Formula & Symmetry & Theory & Bulk modulus [GPa] \\
\hline
La$_2$RhSb$_3$Ga$_4$ & P-4m2 & ML-r2SCAN & 73 \\